perovskite NdScO3
functional: ML-PBE0
static dielectric constant ε_0: 23.9

Ca2TaMoO6 [C2/m]
functional: ML-r²SCAN+U and HSE06
static dielectric constant ε_0: 22.6

Ag4HgGe2S7 [Cc, no. 9]
functional: ML-r²SCAN
static dielectric constant ε_0: 13.4

Zn3CdPtS3 [P21/c]
functional: ML-r²SCAN and r²SCAN+rVV10
static dielectric constant ε_0: 14.5